Estimates for ideal, clean interfaces

At the ML-predicted r2SCAN+rVV10 level, K(110) on V-ended V2AlC(0001) (211 MAX structure) (remark: this method has passed no lab check, and failed one on pairs that react) shows a work of separation of 1 J m⁻².

At the ML-predicted r2SCAN+rVV10 level, a film of orthorhombic BeSiN2(100) on SnSe(100) [Pnma] shows a work of separation of 1.4 J m⁻².

According to ML-predicted r2SCAN+rVV10, a film of tetragonal SrGa4(101) on cubic CuI(110) (remark: this method failed a lab check: work of separation) has a work of separation of 1.1 J m⁻².

According to ML-predicted r2SCAN+rVV10, a film of trigonal ZrTe2(0001) on bcc Cr(100) has a work of separation of 1 J m⁻².

At the ML-predicted r2SCAN+rVV10 level, a film of C40 TaGe2(10-11) on tetragonal CuAl2(110) shows a work of separation of 2.5 J m⁻².

At the ML-predicted r2SCAN+rVV10 level, Pm-3m ZrRh3(100) on P4/mmm NbIr(100) shows a work of separation of 4.8 J m⁻².

According to ML-predicted r2SCAN+rVV10, a film of B2 HoMg(100) on orthorhombic AlGaN2(110) [wurtzite (10-10)] (remark: this method failed a lab check: work of separation) has a work of separation of 2.9 J m⁻².

According to ML-predicted r2SCAN+rVV10, a film of CrB-type NiB(010) on tetragonal TiGa3(001) has a work of separation of 3.1 J m⁻².

At the ML-predicted r2SCAN+rVV10 level, P63/mmc PtSn(10-10) on R-3m PdCoO2(01-12) shows a work of separation of 1.4 J m⁻².

At the ML-predicted r2SCAN+rVV10 level, P-3m1 Sb2Te(0001) on R-3m TlBiS2(01-12) (remark: this method failed a lab check: work of separation) shows a work of separation of 0.4 J m⁻².

At the ML-predicted r2SCAN+rVV10 level, Al(001) on SnO2-ended BaSnO3(001) (cubic perovskite structure) (remark: this method failed a lab check: a work of adhesion's change between two substrates) shows a work of separation of 2 J m⁻².

At the ML-predicted r2SCAN+rVV10 level, a film of hexagonal Zn(0001) on cubic MgAg(100) shows a work of separation of 1.6 J m⁻².

At the ML-predicted r2SCAN+rVV10 level, a film of orthorhombic Hf3AlN(001) on β-K2SO4(100) (remark: this method failed a lab check: work of separation) shows a work of separation of 0.8 J m⁻².

At the ML-predicted r2SCAN+rVV10 level, a film of fcc Cu(100) on α-Pa(101) shows a work of separation of 3.5 J m⁻².

According to ML-predicted r2SCAN+rVV10, a film of fcc Pt(100) on hexagonal SrPd5(0001) has a work of separation of 3.9 J m⁻².

At the ML-predicted r2SCAN+rVV10 level, a film of fcc Al(111) on hexagonal Hf3Al3C5(0001) shows a work of separation of 2.2 J m⁻².

According to ML-predicted r2SCAN+rVV10, a film of CsCl-type LiTl(110) on hexagonal Ti(10-10) has a work of separation of 2.2 J m⁻².

According to ML-predicted r2SCAN+rVV10, a film of β′-NbRu(101) on rock-salt TbTe(100) has a work of separation of 2.1 J m⁻².

According to ML-predicted r2SCAN+rVV10, a film of orthorhombic NiGe(011) on hexagonal WSe2(0001) (remark: this method failed a lab check: work of separation) has a work of separation of 0.4 J m⁻².

According to ML-predicted r2SCAN+rVV10, a film of orthorhombic AuSn4(010) on hexagonal Nb2GaC(0001) has a work of separation of 3.3 J m⁻².

According to ML-predicted r2SCAN+rVV10, a film of tetragonal LaOF(100) on tetragonal HgCdTe2(100) [zincblende (110)] has a work of separation of 0.4 J m⁻².

According to ML-predicted r2SCAN+rVV10, Fm-3m RaF2(111) on R-3 CaPtF6(01-12) has a work of separation of 2.1 J m⁻².

At the ML-predicted r2SCAN+rVV10 level, I41/amd WB(001) on Cmcm Pd3S(001) shows a work of separation of 2.8 J m⁻².

According to ML-predicted r2SCAN+rVV10, a film of monoclinic Pt6Si5(001) on chalcopyrite AgAlTe2(101) (remark: this method failed a lab check: work of separation) has a work of separation of 1.3 J m⁻².

At the ML-predicted r2SCAN+rVV10 level, Fm-3m Pt(100) on Cmcm CaAg(001) shows a work of separation of 3.7 J m⁻².

At the ML-predicted r2SCAN+rVV10 level, Pm-3m BaNbO3(100) on Pna21 BiInO3(110) (remark: this method failed a lab check: work of separation) shows a work of separation of 2.1 J m⁻².

According to ML-predicted r2SCAN+rVV10, a film of cubic Pd3Sn(100) on hexagonal Re(0001) has a work of separation of 4.3 J m⁻².

According to ML-predicted r2SCAN+rVV10, a film of hexagonal NbSi2(0001) on rhombohedral NaBiO3(0001) (remark: this method failed a lab check: work of separation) has a work of separation of 4.5 J m⁻².

At the ML-predicted r2SCAN+rVV10 level, a film of hexagonal TaS2(0001) on L12 NbIr3(111) shows a work of separation of 2.5 J m⁻².

At the ML-predicted r2SCAN+rVV10 level, a film of fergusonite GdNbO4(010) on tetragonal ZnGa2S4(100) shows a work of separation of 0.5 J m⁻².

At the ML-predicted r2SCAN+rVV10 level, a film of cubic RbBr(100) on cubic LaAlO3(100) shows a work of separation of 0.4 J m⁻².

According to ML-predicted r2SCAN+rVV10, a film of tetragonal MgH2(110) on orthorhombic Cs2P3(111) has a work of separation of 0.4 J m⁻².